Values estimated by a neural network for materials that may not exist (not first-principles results).

ML-r2SCAN+rVV10 predicts that a Nb(110)/LaInO$_{3}$(100) stack (remark: this method failed a lab check) has a Young contact angle θ$_{Y}$ of 79 degrees.
ML-r2SCAN+rVV10 predicts that Ag(111) on Ta2C(01−11) (anti-CdI2 structure) (remark: this method failed a lab check) has a Young contact angle θ$_{Y}$ of 10 degrees.
ML-r2SCAN+rVV10 gives a Cr(110)/Si-terminated La$_{2}$SiO$_{5}$(010) stack (remark: this method failed a lab check) a Young contact angle θ$_{Y}$ of 124 degrees.
ML-r2SCAN+rVV10 gives RuAl(110) on SiO2(110) (rutile structure) (remark: this method failed a lab check) a Young contact angle θ$_{Y}$ of 123 degrees.
ML-r2SCAN+rVV10 gives a W(110)/YAlO$_{3}$(001) stack (remark: this method failed a lab check) a Young contact angle θ$_{Y}$ of 119 degrees.
ML-r2SCAN+rVV10 gives W(110) on ReO3(110) (rhenium trioxide structure) (remark: this method failed a lab check) a Young contact angle θ$_{Y}$ of 108 degrees.
ML-r2SCAN+rVV10 gives a Cd(0001)/KCl(110) stack (remark: this method failed a lab check) a Young contact angle θ$_{Y}$ of 109 degrees.
ML-r2SCAN+rVV10 predicts that an Al$_{3}$Sc(111)/Si$_{2}$N$_{2}$O(110) stack (remark: this method failed a lab check) has a Young contact angle θ$_{Y}$ of 80 degrees.
ML-r2SCAN+rVV10 gives a Rh(001)/Ti$_{5}$Si$_{3}$(10$\bar{1}$0) stack (remark: this method failed a lab check) a Young contact angle θ$_{Y}$ of 26 degrees.
ML-r2SCAN+rVV10 gives Mg(0001) on BaO-ended BaSnO3(001) (cubic perovskite structure) (remark: this method failed a lab check) a Young contact angle θ$_{Y}$ of 86 degrees.
ML-r2SCAN+rVV10 gives a Bi(0001)/Hf-terminated SrHfO$_{3}$(010) stack (remark: this method failed a lab check) a Young contact angle θ$_{Y}$ of 63 degrees.
ML-r2SCAN+rVV10 predicts that a Ca(001)/Si-terminated La$_{2}$SiO$_{5}$(010) stack (remark: this method failed a lab check) has a Young contact angle θ$_{Y}$ of 21 degrees.
ML-r2SCAN+rVV10 predicts that Os(0001) on BaO(110) (rock salt structure) (remark: this method failed a lab check) has a Young contact angle θ$_{Y}$ of 132 degrees.
ML-r2SCAN+rVV10 gives a Cr(110)/Ni$_{2}$B(101) stack (remark: this method failed a lab check) a Young contact angle θ$_{Y}$ of 63 degrees.
ML-r2SCAN+rVV10 gives a CuAu(101)/Hf-terminated SrHfO$_{3}$(101) stack (remark: this method failed a lab check) a Young contact angle θ$_{Y}$ of 98 degrees.
ML-r2SCAN+rVV10 gives a Ca(111)/TaC(110) stack (remark: this method failed a lab check) a Young contact angle θ$_{Y}$ of 0 degrees.
ML-r2SCAN+rVV10 predicts that a Re(0001)/Ti-terminated Ti$_{5}$Si$_{3}$(0001) stack (remark: this method failed a lab check) has a Young contact angle θ$_{Y}$ of 78 degrees.
ML-r2SCAN+rVV10 gives Pd(001) on Ni2Si(210) (Co2Si structure) (remark: this method failed a lab check) a Young contact angle θ$_{Y}$ of 21 degrees.
ML-r2SCAN+rVV10 gives an AgMg(110)/Nb$_{2}$O$_{5}$(111) stack (remark: this method failed a lab check) a Young contact angle θ$_{Y}$ of 80 degrees.
ML-r2SCAN+rVV10 gives a Sr(111)/BaWO$_{4}$(101) stack (remark: this method failed a lab check) a Young contact angle θ$_{Y}$ of 41 degrees.
ML-r2SCAN+rVV10 predicts that a Ru(0001)/WSi$_{2}$(001) stack (remark: this method failed a lab check) has a Young contact angle θ$_{Y}$ of 59 degrees.
ML-r2SCAN+rVV10 gives Ga(010) on TaN-ended Ta2N(10−11) (ε-Fe2N structure) (remark: this method failed a lab check) a Young contact angle θ$_{Y}$ of 49 degrees.
ML-r2SCAN+rVV10 predicts that a Cr(110)/corundum-structured Ga$_{2}$O$_{3}$(0001) stack (remark: this method failed a lab check) has a Young contact angle θ$_{Y}$ of 116 degrees.
ML-r2SCAN+rVV10 gives a Sb(0001)/Ti$_{5}$Si$_{3}$(10$\bar{1}$0) stack (remark: this method failed a lab check) a Young contact angle θ$_{Y}$ of 0 degrees.